ML-r2SCAN and HSE06 predicts that copper divanadate (Cu2V2O7) in C2/m, No. 12 has a static dielectric constant κ of 12. ML-r2SCAN predicts that BaAu2(SeO4)4 in C2/m has a static dielectric constant κ of 7. ML-r2SCAN0 gives CeLu3Mg3Al2O12 in Cc, No. 9 a static dielectric constant κ of 16. ML-r2SCAN and r2SCAN+rVV10 gives InGeF3 in Cm, No. 8 a static dielectric constant κ of 15. ML-r2SCAN gives NiSn(CoO3)2 in R-3, No. 148 a static dielectric constant κ of 11. ML-r2SCAN+U and PBEsol+U gives cobalt metastannate (CoSnO3) in R3c, No. 161 a static dielectric constant κ of 13. ML-r2SCAN and r2SCAN+rVV10 gives LaGa2TeSe4 in P1, No. 1 a static dielectric constant κ of 16. ML-r2SCAN predicts that ScCa2VO6 in Pnma has a static dielectric constant κ of 68. ML-r2SCAN predicts that MgHgSi2P4 in P2/c, No. 13 has a static dielectric constant κ of 14. ML-r2SCAN and r2SCAN+rVV10 gives CaLu6O10 in R32, No. 155 a static dielectric constant κ of 12. ML-r2SCAN gives NaCa4B3N6 in Im-3m, No. 229 a static dielectric constant κ of 13. ML-r2SCANh gives TeAs6Pd3S12 in Pc, No. 7 a static dielectric constant κ of 12. ML-r2SCAN gives LaSbSiO6 in P-6c2 a static dielectric constant κ of 12. ML-r2SCAN+U and HSE06 predicts that Na2LiV2PF18 in P2_12_12_1, No. 19 has a static dielectric constant κ of 5.1. ML-r2SCAN+U, with HSE06's ε∞ predicts that La3DyCr4O12 in Pc, No. 7 has a static dielectric constant κ of 21. ML-r2SCAN+U and HSE06 predicts that Ba2Ta3Sb3P6O24 in Imma, No. 74 has a static dielectric constant κ of 12. ML-r2SCAN gives Na2BeB2O5 in C2/c, No. 15 a static dielectric constant κ of 5.7. ML-r2SCAN and r2SCAN+rVV10 predicts that hafnium triselenide (HfSe3) in P2_1/m, No. 11 has a static dielectric constant κ of 13. ML-PBEsol+U predicts that PdSF6 in R-3, No. 148 has a static dielectric constant κ of 6.5. ML-r2SCAN predicts that SnGe2Si in I-42d, No. 122 has a static dielectric constant κ of 17. ML-PBEsol+U gives TaVO4 in I4_1md, No. 109 a static dielectric constant κ of 48. ML-r2SCAN and r2SCAN+rVV10 predicts that CaTeSe2 in Pm has a static dielectric constant κ of 33. ML-r2SCAN gives Na6WO4(O2)2 in Fd-3m, No. 227 a static dielectric constant κ of 7. ML-r2SCAN, with HSE06's ε∞ gives MgBiGaO4 in Imma, No. 74 a static dielectric constant κ of 23.